Estimates for ideal, clean interfaces

ML-estimated r2SCAN+rVV10 gives orthorhombic NiGe(001)/monoclinic LaNbO4(010) (remark: this method failed a lab check: work of separation) an ideal work of separation (W_sep) of 0.64 J/m^2. ML-estimated r2SCAN+rVV10 gives Fm-3m CaF2(110) on I-42m Cu2HgGeS4(110) an ideal work of separation (W_sep) of 0.42 J/m^2.